Compound & Symmetry & System & Method & Remark & Result \\
\hline
WV₂O₆ & P1 & - & ML-r2SCAN+U & - & estimated band gap 0.8 eV \\
amorphous Ge23Ga16Te61 & - & - & ML-r2SCAN+rVV10 & a learned potential made the glass & elastic modulus (E) 25 GPa \\
lanthanum tantalum boron oxynitride glass (La₀.₅₅Ta₀.₃₅B₀.₁O₁.₀₆₄N₀.₅₂₄) & - & - & ML-r2SCAN+rVV10 & a learned potential made the glass & ΔEf -2.8 eV per atom \\
Al₆AuGe & P6̄m2 & - & ML-r²SCAN & - & shear modulus of elasticity 25 GPa \\
Zr₂Mn₂Cu₂SnGeAs₁₀ & C2/m & - & ML-r²SCAN & - & Drude plasma energy ħΩ_p 2.7 eV \\
Rb₂YAlO₄ & P2/m & - & ML-r2SCAN+rVV10 & - & estimated band gap 3.6 eV \\
PtHfS₄ & R3̄m & - & ML-r2SCAN+rVV10 & - & K0 42 GPa \\
K₂AcF₅ & Cmcm & - & ML-r²SCAN & without LO-TO splitting & ω_max(Γ) 409 1/cm \\
Zr8O15 & P1 & neutral Zr vacancy, Zr-rich & ML-r²SCAN & - & E_form 2.4 eV \\
Rb₂B₃Sb₃H₁₄ & Pc & - & ML-r2SCAN+rVV10 & - & K0 10 GPa \\
PbHf₂O₆ & C2/m & - & ML-r2SCANh & - & static εr 20 \\
Te₀.₄₈As₀.₃₈Ta₀.₁₄ glass & - & - & ML-r2SCAN with HSE06's shift & a learned potential made the glass; this method failed a lab check & estimated Tauc band gap 0.9 eV \\
Fm-3m Ba2MgWO6(100) on I-4 ZnGa2Se4(100) & - & - & ML-r2SCAN+rVV10 with HSE06 band edges & - & valence-band offset (Ba₂MgWO₆ minus ZnGa₂Se₄) 0.7 eV \\
ZnAlGeN₃ & P4/ncc & N_Zn, in the growth that favours it most & ML-r2SCAN with HSE06 band edges & further charges may be stable & defect formation energy at mid-gap 7.3 eV \\
K₃RbW₄Br₂₀ & C2/c & - & ML-r2SCAN+U & - & hole effective mass 7 m_e \\
strontium hafnium sulfide & Pnma & v_S, in the growth that favours it most & ML-r2SCAN with HSE06 band edges & further charges may be stable & defect formation energy at mid-gap 0.0 eV \\